Estimated by a model fitted to DFT

Fd-3m ZnAl2O4(111) with a Pm-3m LaMg(110) overlayer; estimated r2SCAN+rVV10 (remark: this method failed a lab check: work of separation); work of interfacial separation: 3.02 J/m^2
P4/mbm Hf3Ge2(110) on Fd-3m YNi2(110); estimated r2SCAN+rVV10; work of interfacial separation: 4.05 J/m^2
F-43m SiC(100) with a P-3m1 HfS2(0001) overlayer; estimated r2SCAN+rVV10; work of interfacial separation: 1.39 J/m^2
I-43d Y2C3(100) on Pna21 BiInO3(110); estimated r2SCAN+rVV10 (remark: this method failed a lab check: work of separation); work of interfacial separation: 2.14 J/m^2
Pm-3m Sr3SnO(110) with an I4/mmm In(101) overlayer; estimated r2SCAN+rVV10; work of interfacial separation: 1.15 J/m^2
I222 Ag2BaSnS4(010) with an I4/m Ga2Te5(100) overlayer; estimated r2SCAN+rVV10; work of interfacial separation: 0.62 J/m^2
P21/c MoO2(100) on I-42d CaGeN2(100); estimated r2SCAN+rVV10 (remark: this method failed a lab check: work of separation); work of interfacial separation: 2.24 J/m^2
P-421m BaTe3(101) with a Pm-3m Cu3Au(111) overlayer; estimated r2SCAN+rVV10 (remark: this method failed a lab check: work of separation); work of interfacial separation: 1.24 J/m^2
C2/m TaAs2(20-1) with a P-62m Pd2Ge(10-10) overlayer; estimated r2SCAN+rVV10; work of interfacial separation: 2.32 J/m^2
Cu(111) on C(110) (diamond structure); estimated r2SCAN+rVV10 (remark: this method failed its lab check); work of separation (WoS): 3.19 J/m^2
Fm-3m Mg2Si(110) with a P63/mmc RhTe(10-10) overlayer; estimated r2SCAN+rVV10 (remark: this method failed a lab check: work of separation); work of interfacial separation: 1.17 J/m^2
Cmcm ZrGe2(021) on Fm-3m Rh2P(110); estimated r2SCAN+rVV10; work of interfacial separation: 2.74 J/m^2